Estimates, from a fitted model

Columns: ML-estimated formation enthalpy [eV/atom]; ML-estimated volume per atom V₀ [Å³ per atom]; ML-estimated highest optical phonon frequency [cm⁻¹]
EuFeTe3 is -0.81, 27.6, 204
ErFe3Bi4O12 is -1.78, 13.22, 673
Co2Bi3S3Cl7 is -0.84, 24.2, 374
RbFe2IF8 is -2.30, 16.22, 639
LiFeC is -0.05, 10.62, 995
Ca2Si3O8 is -3.29, 10.51, 971
NdYCr2S6 is -1.64, 18.92, 378
CaAlVO4F is -3.24, 11.31, 886